# ML estimates

| crystal | method | remark | n-type Schottky barrier [eV] |
|---|---|---|---|
| Ti<sub>2</sub>AlC/3C-SiC(100) Schottky junction | ML-r2SCAN with HSE06 band edges | this method failed a lab check | 0.20 |
| YSb/β-Ga<sub>2</sub>O<sub>3</sub>(001) Schottky junction | ML-r2SCAN with HSE06 band edges | this method failed a lab check | 0.03 |
| ZrNi2Ga on 6H-SiC(0001) | ML-r2SCAN with HSE06 band edges | this method failed a lab check | 0.81 |
| Mg2Er on InAs(001) | ML-r2SCAN with HSE06 band edges | this method failed a lab check; 4f levels left out | -0.66 |
| WB on ZnTe(001) | ML-r2SCAN with HSE06 band edges | this method failed a lab check | 1.35 |
| Os on CdZnTe2(001) | ML-r2SCAN with HSE06 band edges | this method failed a lab check | 0.93 |
| ScIn<sub>3</sub>/In<sub>2</sub>AsP(001) Schottky junction | ML-r2SCAN with HSE06 band edges | this method failed a lab check | -0.36 |
| TiZn<sub>3</sub>/ZnO(000-1) Schottky junction | ML-r2SCAN with HSE06 band edges | this method failed a lab check | 0.25 |
| RuAl/β-Ga<sub>2</sub>O<sub>3</sub>(-201) Schottky junction | ML-r2SCAN with HSE06 band edges | this method failed a lab check | -0.14 |
| TaNi3 on Cd2SeTe(001) | ML-r2SCAN with HSE06 band edges | this method failed a lab check | 0.15 |
| LuSi/H-terminated diamond(110) Schottky junction | ML-r2SCAN with HSE06 band edges | this method failed a lab check | 4.51 |
| TiGa3 on Si(110) | ML-r2SCAN with HSE06 band edges | this method failed a lab check | 0.44 |